Machine-learning estimates, not calculations

According to ML-estimated HSE06 hybrid DFT, a K-for-Cu substitution neighboring the H interstitial in cuprite dicopper oxide (remark: shallow levels aren't counted) has an acceptor ionization energy (0/-) of 1.56 eV.
At the surrogate HSE06 hybrid DFT level, an Al-for-B substitution neighboring a Na-for-B substitution in hexagonal boron nitride (remark: shallow levels aren't counted) shows an acceptor ionization energy (0/-) of 2.28 eV.
According to ML-predicted HSE06 hybrid DFT, In on Zn's site next to interstitial C in wurtzite ZnO (space group P63mc) (remark: shallow levels aren't counted) has a transition level ε(2+/+) measured from the VBM of 1.16 eV.
At the ML-estimated HSE06 hybrid DFT level, a vacancy of Hf next to interstitial Co in HfO2 (space group Pca21) (remark: shallow levels aren't counted) shows a transition level ε(4-/5-) measured from the VBM of 5.81 eV.
At the surrogate HSE06 hybrid DFT level, In on Ga's site next to Nb on Ga's site in zinc-blende GaAs (space group F-43m) (remark: shallow levels aren't counted) shows a transition level ε(2+/+) measured from the VBM of 0.4 eV.
According to ML-estimated HSE06 hybrid DFT, a Ta-for-Sn substitution neighboring a Zn-for-Sn substitution in romarchite (stannous oxide) (remark: shallow levels aren't counted) has a transition level ε(+/0) measured from the VBM of 0.13 eV.
According to ML-estimated HSE06 hybrid DFT, a Cu-for-Al substitution neighboring an O interstitial in α-aluminium oxide (space group No. 167) (remark: shallow levels aren't counted) has a transition level ε(-/2-) measured from the VBM of 3.93 eV.
According to estimated HSE06 hybrid DFT, an Y-for-Zr substitution neighboring a Zr-site vacancy in monoclinic zirconium oxide (remark: shallow levels aren't counted) has a transition level ε(3-/5-) measured from the VBM of 2.29 eV.
At the ML-estimated HSE06 hybrid DFT level, Ge on Si's site next to interstitial Fe in 4H-SiC (space group P63mc) (remark: shallow levels aren't counted) shows a transition level ε(+/0) measured from the VBM of 2.06 eV.
At the surrogate HSE06 hybrid DFT level, F on O's site next to S on O's site in HfZrO4 (space group Pc) (an ordered alloy) (remark: shallow levels aren't counted) shows a transition level ε(5+/3+) measured from the VBM of 1.38 eV.
According to ML-predicted HSE06 hybrid DFT, a Be-for-Zn substitution neighboring the Cr interstitial in zinc-blende ZnTe (remark: shallow levels aren't counted) has a transition level ε(+/0) measured from the VBM of 0.94 eV.
According to ML-HSE06 hybrid DFT, interstitial Cu next to interstitial K in C (space group Fd-3m) (remark: shallow levels aren't counted) has a transition level ε(+/0) measured from the VBM of 3.13 eV.
At the ML-estimated HSE06 hybrid DFT level, an Ag-for-Ge substitution neighboring the H interstitial in alpha-quartz germanium oxide (remark: shallow levels aren't counted) shows a transition level ε(+/0) measured from the VBM of 0.95 eV.
According to ML-predicted HSE06 hybrid DFT, an Y-for-Ga substitution neighboring a N-site vacancy in alpha-gallium(III) nitride (remark: shallow levels aren't counted) has a transition level ε(2+/+) measured from the VBM of 0.49 eV.
According to surrogate HSE06 hybrid DFT, a Si vacancy neighboring the Na interstitial in c-elemental silicon (remark: shallow levels aren't counted) has a transition level ε(-/2-) measured from the VBM of 1 eV.
According to ML-predicted HSE06 hybrid DFT, an As-for-N substitution neighboring a Ge-for-Al substitution in wurtzite aluminium nitride (remark: shallow levels aren't counted) has a transition level ε(+/-) measured from the VBM of 4.53 eV.